Neural-network predictions for possibly hypothetical materials (not simulated directly):

[ML-r2SCAN+rVV10] amorphous Si50Ti33Zr17 oxide (remark: a learned potential made the glass): Young's modulus = 78 GPa
[ML-r2SCAN+rVV10] amorphous Zr40Al37La23 oxide (remark: a learned potential made the glass): Young's modulus = 119 GPa
[ML-r2SCAN+rVV10] amorphous Sn71Zr24Ga5 oxide (remark: a learned potential made the glass): Young's modulus = 130 GPa
[ML-r2SCAN+rVV10] non-crystalline 32.8Al2O3–31.1Ta2O5–36.1SiO2 (mol%) (remark: a learned potential made the glass): Young's modulus = 92 GPa
[ML-r2SCAN+rVV10] non-crystalline Ti19Si26Se42Te13 (remark: a learned potential made the glass): Young's modulus = 29.6 GPa
[ML-r2SCAN+rVV10] non-crystalline Si0.73B0.09Ca0.09Ta0.09O0.332N1.052 (remark: a learned potential made the glass): Young's modulus = 173 GPa
[ML-r2SCAN+rVV10] non-crystalline Si53H28N19 (mass density 2.218 g cm⁻³) (remark: a learned potential made the glass): Young's modulus = 96 GPa
[ML-r2SCAN+rVV10] non-crystalline Sb19As24Ga8Se49 (remark: a learned potential made the glass): Young's modulus = 21.8 GPa
[ML-r2SCAN+rVV10] amorphous La67Nb33 oxide (remark: a learned potential made the glass): Young's modulus = 79 GPa
[ML-r²SCAN] amorphous Ta72B23Cr5 (remark: a learned potential made the glass; the modulus is about 15% above a fully relaxed glass's): Young's modulus = 197 GPa
[ML-r2SCAN+rVV10] non-crystalline 67Nb2O5–33Ta2O5 (mol%) (remark: a learned potential made the glass): Young's modulus = 71 GPa
[ML-r2SCAN+rVV10] a-Zr67Si33 (mass density 2.346 g cm⁻³) (remark: a learned potential made the glass): Young's modulus = 129 GPa
[ML-r2SCAN+rVV10] non-crystalline 49.6B2O3–34.7MgO–15.7Al2O3 (mol%) (remark: a learned potential made the glass): Young's modulus = 67 GPa
[ML-r2SCAN+rVV10] amorphous Zr46Al28C26 oxide (remark: a learned potential made the glass): Young's modulus = 115 GPa
[ML-r2SCAN+rVV10] amorphous As17Se49S27Te7 (remark: a learned potential made the glass): Young's modulus = 12.8 GPa
[ML-r2SCAN+rVV10] non-crystalline 73.4SnO2–13Ga2O3–13.6SiO2 (mol%) (remark: a learned potential made the glass): Young's modulus = 119 GPa
[ML-r2SCAN+rVV10] non-crystalline La0.47Hf0.29Zr0.24O1.156N0.406 (remark: a learned potential made the glass): Young's modulus = 104 GPa
[ML-r²SCAN] a-W56Si37Ta7 (remark: a learned potential made the glass; the modulus is about 15% above a fully relaxed glass's): Young's modulus = 226 GPa
[ML-r2SCAN+rVV10] non-crystalline 57.5La2O3–22ZrO2–14.2WO3–6.3SrO (mol%) (remark: a learned potential made the glass): Young's modulus = 81 GPa
[ML-r2SCAN+rVV10] amorphous Zn41Si9In11Sn39 (remark: a learned potential made the glass): Young's modulus = 49.7 GPa
[ML-r2SCAN+rVV10] non-crystalline Ge24Ga12Se47Te17 (remark: a learned potential made the glass): Young's modulus = 23.3 GPa
[ML-r2SCAN+rVV10] amorphous Ba51Si39La10 oxide (remark: a learned potential made the glass): Young's modulus = 52.1 GPa
[ML-r2SCAN+rVV10] non-crystalline 65WO3–19CaO–16HfO2 (mol%) (remark: a learned potential made the glass): Young's modulus = 44.8 GPa
[ML-r2SCAN+rVV10] amorphous B48N42Si10 at 2.225 g/cm³ (remark: a learned potential made the glass): Young's modulus = 171 GPa
[ML-r2SCAN+rVV10] amorphous Nb95Hf5 oxide (remark: a learned potential made the glass): Young's modulus = 67 GPa
[ML-r2SCAN+rVV10] a-As18Sr82 (remark: a learned potential made the glass): Young's modulus = 19.6 GPa
[ML-r2SCAN+rVV10] amorphous Ge32Si21Te47 (remark: a learned potential made the glass): Young's modulus = 31.0 GPa
[ML-r2SCAN+rVV10] non-crystalline 81SiO2–13ZrO2–6MgO (mol%) (remark: a learned potential made the glass): Young's modulus = 69 GPa
[ML-r²SCAN] a-W62B17Ta21 (remark: a learned potential made the glass; the modulus is about 15% above a fully relaxed glass's): Young's modulus = 241 GPa
[ML-r²SCAN] amorphous Ni82Mo9Zr9 (remark: a learned potential made the glass; the modulus is about 15% above a fully relaxed glass's): Young's modulus = 130 GPa
[ML-r²SCAN] a-Co37Fe45Nb18 (remark: a learned potential made the glass; the modulus is about 15% above a fully relaxed glass's): Young's modulus = 152 GPa
[ML-r2SCAN+rVV10] amorphous Sn42Ga37Al21 oxide (remark: a learned potential made the glass): Young's modulus = 136 GPa